# Output of a DFT surrogate

formula	symmetry	functional	Fröhlich coupling constant α for holes
HfBa2GeO6	P4mm, tetragonal	ML-DFT (r2SCAN)	3.8
Rb2SiF6	Fm-3m	ML-DFT (r2SCAN)	25.5
Ca6Ga2Ge3O15	P1	ML-DFT (r2SCAN)	7.5
LiRaBS3	P21/c	ML-DFT (r2SCAN)	4.0
Sr3As6O6N8	P-3, trigonal	ML-DFT (r2SCAN)	4.8
PaInCu2Te2Se2	P2_1, monoclinic	ML-r²SCAN+rVV10 and r²SCAN	0.88
Al2Te2	P-62m	ML-r²SCAN+rVV10 and r²SCAN	0.38
ZnLa2Se4	Fd-3m, cubic	ML-r²SCAN+rVV10 and r²SCAN	1.84
CuZn2F6	C2, monoclinic	ML-DFT (r2SCAN)	11.6
Nd5O10Sn2Cl3	C2/m, monoclinic	ML-DFT (r2SCAN)	6.4
K2ZrP2O8	P-3, trigonal	ML-DFT (r2SCAN)	15.2
SnFe2Ti2Ge	C2, monoclinic	ML-DFT (r2SCAN)	0.43
SrB5O7Cl3	Cmc2_1, orthorhombic	ML-DFT (r2SCAN)	7.0
Mg8Ca4Sr3O15	Pm-3m, cubic	ML-DFT (r2SCAN)	4.9
Ag14Ba9GeTe14S4	P-42m, tetragonal	ML-r²SCAN+rVV10 and r²SCAN	1.49
LuLiGeO4	Pnma, orthorhombic	ML-DFT (r2SCAN)	5.9
LaCaSbO6	P-31c, trigonal	ML-DFT (r2SCAN)	5.5
MgSnS3O12	R3c, rhombohedral	ML-DFT (r2SCAN)	11.0
Ca3Ba2GeF6	P3, trigonal	ML-DFT (r2SCAN)	4.9
Hf5Mg3V4N12	P3m1	ML-DFT (r2SCAN)	1.13
Ga2Cd2Se3S2	P-3m1, trigonal	ML-r²SCAN+rVV10 and r²SCAN	1.64
Tb2CaO4	Pnma, orthorhombic	ML-DFT (r2SCAN)	5.2
YBa3Rb4As6	C222_1, orthorhombic	ML-r²SCAN+rVV10 and r²SCAN	2.23
Ru2BiRbS6	P2_1, monoclinic	ML-DFT (r2SCAN)	1.56